Neural-network predictions for possibly hypothetical materials (not calculations):

[ML-r²SCAN+rVV10] Ta₂BS₂ homobilayer (remark: this method failed a lab check): W_sep = 0.377 J m-2
[ML-r²SCAN+rVV10] CoAl(110) on ZrO2(−111) (baddeleyite structure) (remark: this method failed a lab check): ideal work of separation = 1.35 J m-2
[ML-hybrid DFT (HSE06)] Sc₃HfSi₄O₁₃N (C2/m): predicted bandgap energy = 4.53 eV
[ML-DFT (r2SCAN)] crystalline Nb₃Sn/a-HfO₂ (remark: a learned potential made the glass): unrelaxed W_sep = 2.29 J m-2